Rough figures, taken from calculations and perturbed at random

{"formula": "beta-gallium sesquioxide", "sg": "C2/m", "case": "defect pair of an O self-interstitial and a Ti-for-Ga substitution (O_i–Ti_Ga)", "xc": "approximate HSE", "(-/+) CTL above the VBM [eV]": 2.72}
{"formula": "beta-trisilicon tetranitride", "case": "defect pair of interstitial O and interstitial O (O_i–O_i)", "xc": "approximate HSE", "remark": "O_i–O_i can rearrange into a lower defect", "(2-/-) CTL above the VBM [eV]": 2.76}
{"formula": "diamond cubic Si", "sg": "Fd-3m", "case": "Al on Si's site next to Sn on Si's site", "xc": "approximate HSE", "remark": "Al_Si–Sn_Si(0) may not be converged", "(-/0) CTL above the VBM [eV]": 0.5}
{"formula": "monoclinic hafnium(IV) oxide", "sg": "P21/c", "case": "defect pair of a Zr-for-Hf substitution and a W-for-Hf substitution (Zr_Hf–W_Hf)", "xc": "approximate HSE", "(-/0) CTL above the VBM [eV]": 5.49}